monolayer ZrSe3 on ZrSiS; ML-r2SCAN+rVV10; unrelaxed work of separation 0.4 J/m²